Surrogate-model predictions

Calculations on hexagonal GaN(11-20) on MgAs₄(101) with estimated r²SCAN+rVV10 yield an interfacial work of separation of 1 J m-2.
With estimated r²SCAN+rVV10, we obtain for NdMg₂(111) on α-W(110) an interfacial work of separation of 3.2 J m-2.
Calculations on Sr₃SnO(110) on Al(110) with estimated r²SCAN+rVV10 yield an interfacial work of separation of 1.2 J m-2.
With estimated r²SCAN+rVV10, we obtain for WSi₂(101) on Li(100) an interfacial work of separation of 2.3 J m-2.
With estimated r²SCAN+rVV10, we obtain for RuSb₂(101) on Y₂Ge₂O₇(001) an interfacial work of separation of 0.9 J m-2.
With estimated r²SCAN+rVV10, we obtain for Pa(101) on SrPd₅(10-10) an interfacial work of separation of 5.5 J m-2.
With estimated r²SCAN+rVV10, we obtain for BaAg₂(011) on Ti₃AlC(111) an interfacial work of separation of 1.9 J m-2.
Calculations on ThNi₂(0001) on Nb₂C(011) with estimated r²SCAN+rVV10 yield an interfacial work of separation of 4 J m-2.
Calculations on Pt(100) on CrN(100) with estimated r²SCAN+rVV10 (remark: this method failed a lab check: work of separation) yield an interfacial work of separation of 2.5 J m-2.
Calculations on SrRuO₃(010) on Cu(110) with estimated r²SCAN+rVV10 yield an interfacial work of separation of 2.3 J m-2.
Calculations on Au(111) on Zr-ended SrZrO3(101) (orthorhombic perovskite structure) with estimated r²SCAN+rVV10 (remark: this method failed a lab check: a work of adhesion's change between two substrates) yield an interfacial work of separation of 1 J m-2.
With estimated r²SCAN+rVV10, we obtain for CoAl(110)/NiGe(011) (remark: this method has passed no lab check, and failed one on pairs that react) an interfacial work of separation of 2.7 J m-2.